Estimates for ideal, clean interfaces

LaSb(100) on PtS2(0001) was studied in ML-predicted r2SCAN+rVV10 (remark: this method failed a lab check: work of separation), where its W_sep equals 0.65 J m⁻².
TaN(10-10) (P-62m) on AlB2(0001) was studied in ML-predicted r2SCAN+rVV10, where its W_sep equals 4.39 J m⁻².
Within ML-predicted r2SCAN+rVV10, NiSi2(110) on Nb3Pt(110) is found to have a W_sep of 4.64 J m⁻².
Within ML-predicted r2SCAN+rVV10, Ta2Ni(211) on fcc Co(100) is found to have a W_sep of 5.09 J m⁻².
monoclinic MoO2(010) on Ag2GeS3(100) was studied in ML-predicted r2SCAN+rVV10 (remark: this method failed a lab check: work of separation), where its W_sep equals 0.47 J m⁻².
Within ML-predicted r2SCAN+rVV10, BP(110) on rhombohedral BaTiO3(11-20) is found to have a W_sep of 1.58 J m⁻².
Within ML-predicted r2SCAN+rVV10, PrMg(100) on PrHg(110) is found to have a W_sep of 1.9 J m⁻².
Y2C(10-14) on Zr5Al3C(10-10) was studied in ML-predicted r2SCAN+rVV10, where its W_sep equals 2.1 J m⁻².
BeTe(110) on Pb2OClF(010) was studied in ML-predicted r2SCAN+rVV10, where its W_sep equals 0.59 J m⁻².
Within ML-predicted r2SCAN+rVV10, Pm-3m HoMg(100) on Fm-3m HfB12(110) is found to have a W_sep of 4.28 J m⁻².
Within ML-predicted r2SCAN+rVV10, W5Si3(101) on V5Si3(101) is found to have a W_sep of 5.6 J m⁻².
Within ML-predicted r2SCAN+rVV10, HoMg(110) on SrN2O6(110) (remark: this method failed a lab check: work of separation) is found to have a W_sep of 2.76 J m⁻².
Zn(0001) on ScPO4(100) (zircon structure) was studied in ML-predicted r2SCAN+rVV10 (remark: this method failed a lab check: a work of adhesion's change between two substrates), where its W_sep equals 0.46 J m⁻².
Within ML-predicted r2SCAN+rVV10, Co2FeAl(110) on CuTe(001) is found to have a W_sep of 1.25 J m⁻².
Within ML-predicted r2SCAN+rVV10, ZrAl3(101) on ZnSe(110) (remark: this method failed a lab check: work of separation) is found to have a W_sep of 1.31 J m⁻².
NdMg2(111) on FeSn(10-10) was studied in ML-predicted r2SCAN+rVV10, where its W_sep equals 2.42 J m⁻².
Within ML-predicted r2SCAN+rVV10, Cu6Sn5(110) on TaIr3(110) is found to have a W_sep of 4.05 J m⁻².
Within ML-predicted r2SCAN+rVV10, Hf2Te(001) on BaPd(010) is found to have a W_sep of 0.88 J m⁻².
Pnma Ni2Si(001) on P63/mmc Sr(10-10) was studied in ML-predicted r2SCAN+rVV10, where its W_sep equals 2.35 J m⁻².
Within ML-predicted r2SCAN+rVV10, ZrTe(10-11) on K2PdCl4(100) (remark: this method failed a lab check: work of separation) is found to have a W_sep of 1.12 J m⁻².
Y2BiO2(001) on RuAl(100) was studied in ML-predicted r2SCAN+rVV10, where its W_sep equals 3.28 J m⁻².
β-W(100) on PdGa(100) was studied in ML-predicted r2SCAN+rVV10, where its W_sep equals 4.2 J m⁻².
Within ML-predicted r2SCAN+rVV10, R3m MoS2(0001) on R-3m SrCN2(11-20) is found to have a W_sep of 0.38 J m⁻².
Within ML-predicted r2SCAN+rVV10, La3TaO7(110) on BaS3(101) is found to have a W_sep of 1.03 J m⁻².